Machine-learning estimates, not calculations

{"formula": "hexagonal La2O3", "case": "complex of In at a La site and a S atom occupying an O site", "xc": "surrogate HSE06", "binding energy (positive if they attract) (In_La(0) + S_O(+6) → In_La–S_O(+6)) [eV]": 1.24}
{"formula": "zinc-blende ZnS", "sg": "F-43m, cubic", "case": "complex formed by a nickel interstitial defect and a vanadium interstitial defect", "xc": "estimated HSE06", "Eb for Ni_i^× + vanadium_i^• ⇌ (Ni_i-vanadium_i)^• (> 0 is attractive) [eV]": 0.4}
{"formula": "Si2N2O", "sg": "Cmc21", "case": "V_N defect directly beside a single Ni atom replacing Si", "xc": "ML-HSE06", "binding energy (positive if they attract) (between neutral defects) [eV]": 5.03}
{"formula": "4H-SiC", "sg": "P63mc", "case": "one Sb atom in place of a host C atom and the Pt-on-C substitution on neighbouring sites", "xc": "estimated HSE06", "binding energy for all-neutral constituents [eV]": 1.45}
{"formula": "zinc-blende ZnSe", "case": "H interstitial beside a Ba atom occupying a Zn site", "xc": "surrogate HSE06", "neutral binding energy [eV]": 0.14}
{"formula": "wurtzite ZnO", "case": "interstitial Cl next to interstitial Li", "xc": "estimated HSE06", "binding energy (attraction positive) for Cl_i(+1) + Li_i(+1) → Cl_i–Li_i(+2) [eV]": -0.23}
{"formula": "c-BN", "case": "nearest-neighbor pair of zirconium replacing a boron atom and substitutional titanium on the boron sublattice", "xc": "ML-HSE06", "pair binding energy at total charge -2 [eV]": 1.29}
{"formula": "baddeleyite-type HfO2", "case": "nearest-neighbor pair of Si on the Hf site and Re on the Hf site", "xc": "ML-estimated HSE06", "neutral complex dissociation energy [eV]": 0.13}